ML-r2SCAN meta-GGA gives La4MnCo3Si4 (I41md, #109) a room-temperature resistivity of 122 μΩ-cm.

ML-HSE06 on a learned potential's paths gives B vacancy hopping in Li3Cr3B9RuN4 (P-3m1, #164) (ion charge: 3, path: the easiest) a diffusion barrier of 1.56 eV.

ML-r2SCAN meta-GGA predicts that melt-quenched amorphous SiO2-Al2O3-GeO2 (molar ratio 75:8.7:16.3) (remark: a learned potential made the glass) has a total dielectric constant (electronic + ionic) of 4.43.

ML-r2SCAN meta-GGA predicts that Ti6AgBi (Amm2, #38) has a formation enthalpy of -0.06 eV atom⁻¹.

ML-r2SCAN meta-GGA gives the (001) face of Sr2Si3O8 (P21/c, #14) an E_vac − E_VBM of 5.49 eV.

ML-r2SCAN with hybrid band edges gives amorphous B0.5Ga0.5O0.91N0.39 on Si (remark: a learned potential made the glass; this method failed a lab check) an electron barrier height of 1.10 eV.

ML-r2SCAN meta-GGA gives ScCuGa2 (Cmcm, #63) (remark: without LO-TO splitting) a highest optical phonon frequency at Γ of 260 cm⁻¹.

ML-HSE06 hybrid DFT gives V2TeO7 (P-1, #2) a predicted band gap of 2.86 eV.

ML-r2SCAN+U gives Ag3CoO(CO3)2 (P-1, #2) a predicted band gap of 0.75 eV.

ML-r2SCAN meta-GGA predicts that melt-quenched amorphous Al2O3-ZrO2-BaO (molar ratio 29.9:48.1:22.1) (remark: a learned potential made the glass) has a total dielectric constant (electronic + ionic) of 14.1.

ML-r2SCAN+rVV10 with HSE06 band edges predicts that N on Te's site in CuGa2AsTe2 (I-4m2) (remark: further charges may be stable) has a (0/1−) defect level above the top of the valence band of 0.03 eV.

ML-r2SCAN+rVV10 predicts that PbS(111) covered by CoSn2(100) (remark: this method failed a lab check) has a work of interfacial separation of 0.52 J m-2.

ML-r2SCAN+rVV10 gives a neutral vacant Cu site in Tl7Cu36Te22 (Fm-3m, #225) (μ_Cu at the Cu-rich limit) a defect formation enthalpy ΔH_f of -0.27 eV.

ML-r2SCAN+rVV10 gives the Li(110)/orthorhombic perovskite-structured CaZrO3(001) interface (remark: this method failed a lab check) a work of separation (WoS) of 1.18 J m-2.

ML-r2SCAN meta-GGA gives the Co_Y + Y_Co antisite pair in YCo2 (Fd-3m, #227) (charge: 0) an energy cost of swapping two nearby atoms of 2.08 eV.

ML-r2SCAN+rVV10 predicts that Ca2AlVO6 (P21/c, #14) has a hole effective mass of 3.4 m0.

ML-r2SCAN meta-GGA gives VSb2 on ZnO(0001) a specific interfacial energy of 0.29 J m-2.

an ML model of a learned potential predicts that melt-quenched amorphous Si0.91Y0.09O1.7N0.17 has a density (d) of 2.53 g/cm3.

ML-HSE06 hybrid DFT predicts that a vacant Sb site in Sr4SbPO (I4mm, #107) (remark: further charges may be stable) has a (1+/0) defect level above the top of the valence band of 1.77 eV.

ML-r2SCAN+rVV10 with HSE06 band edges predicts that Pd2Si(10-10) on top of cubic CuI(110) (remark: this method failed a lab check) has a Schottky barrier height for electrons of 1.82 eV.

ML-r2SCAN+rVV10 with HSE06 band edges gives the Zr(0001)/wolframite-structured ZnWO4(010) interface a Schottky barrier height for electrons of 0.47 eV.

ML-r2SCAN meta-GGA gives CuTi in contact with a-ZrO2, interfacial oxygen 7 nm⁻² (remark: a learned potential made the glass) an unrelaxed work of separation of 3.89 J m-2.

ML-HSE06 hybrid DFT gives Na2MgSiO4 (Pc, #7) a predicted band gap of 5.78 eV.

ML-r2SCAN meta-GGA gives V3CrAl2N2 (P3m1, #156) a predicted band gap of 0.00 eV.

ML-r2SCAN meta-GGA predicts that La5Nd2YAlIn8 (Amm2, #38) has a formation enthalpy of -0.62 eV atom⁻¹.

ML-r2SCAN+rVV10 with HSE06 band edges predicts that NbRu(110) on top of Lu2WO6(001) (remark: this method failed a lab check) has a Schottky barrier height for electrons of 0.78 eV.

ML-r2SCAN+rVV10 predicts that Sr(001) on CaO(001) (rock salt structure) (remark: this method failed a lab check) has a work of separation (WoS) of 0.41 J m-2.

ML-r2SCAN+rVV10 predicts that the Ce(111)/Hf-terminated orthorhombic perovskite-structured SrHfO3(101) interface (remark: this method failed a lab check) has a work of separation (WoS) of 1.74 J m-2.

ML-r2SCAN meta-GGA predicts that a dilute Sb dopant in Mn (I-43m, #217) has a solution enthalpy referenced to the pure solute element of -0.29 eV.

ML-r2SCAN meta-GGA predicts that the (001) face of BeAl2Sn2N4 (P21/m, #11) has a work function Φ of 4.25 eV.

ML-HSE06 hybrid DFT predicts that Nd on Ta's site in NdTaO4 (I41/a) (remark: further charges may be stable; 4f levels left out) has a (0/1−) defect level above the top of the valence band of 1.17 eV.

ML-r2SCAN+rVV10 gives Ge5Ru2Se4S5 (Pbca, #61) (remark: without LO-TO splitting) a highest optical phonon frequency at Γ of 385 cm⁻¹.